Estimates, from a fitted model

# ML-estimated highest phonon frequency [cm⁻¹]; ML-estimated hardness [GPa]
Au$_{0.5}$Co$_{0.5}$Sn$_2$ is 188 3.08
NaSeZrP is 323 3.43
Sb1.81Cr0.19Te3 is 177 0.72
TaSbAs is 261 6.5
KEuSe$_2$ is 173 1.28
Cr$_2$HfO$_8$ is 1016 5.3
SiAg$_3$S$_3$ is 524 1.40
Hg$_2$C is 495 1.58
AgNH$_2$ is 2891 1.33
Sb$_{0.9}$O$_{0.1}$ is 310 1.34
C6H26Mn3N8P2S6 is 2766 1.56
Ca$_2$NaCl$_{0.95}$Br$_{0.05}$O$_6$ is 979 2.50
H$_2$N is 3485 0.77
CsInBr$_4$ is 227 0.491
CaMg$_2$In$_2$N$_4$ is 663 8.1
Li$_2$PdC$_2$ is 1950 3.87